Machine-learning estimates for real and hypothetical materials

Al3GaSb4 (Pmmn) / ML-r²SCAN / lattice contribution to the thermal conductivity at 300 K (directional average, single isotope per element, r2SCAN + BTE) 27.6 W/mK
YCuOSe (P4/nmm), T = 300 K / ML-r²SCAN / lattice contribution to thermal conductivity in the isotopically pure limit 2.00 W/mK
Zr2SiO6 (C2), at 300 K / ML-r²SCAN / lattice contribution to thermal conductivity in the isotopically pure limit 3.4 W/mK
Cs2La2HfSe6 (C2/m) / ML-r2SCAN+rVV10 / lattice contribution to the thermal conductivity at 300 K (directional average, single isotope per element, r2SCAN + BTE) 1.20 W/mK
Ba2GeO4 (P21/m), at 300 K / ML-r²SCAN / lattice contribution to thermal conductivity in the isotopically pure limit 1.23 W/mK
Hf4Zr2Sn3O18 (C2/c), temperature: 300 / ML-r²SCAN / lattice contribution to the thermal conductivity at 300 K (directional average, single isotope per element, r2SCAN + BTE) 8.4 W/mK
SrCd3O4 (Cmmm) / ML-r²SCAN / lattice contribution to the thermal conductivity at 300 K (directional average, single isotope per element, r2SCAN + BTE) 5.2 W/mK
TbMoS4Cl (C2/m) / ML-r²SCAN / lattice contribution to the thermal conductivity at 300 K (directional average, single isotope per element, r2SCAN + BTE) 1.67 W/mK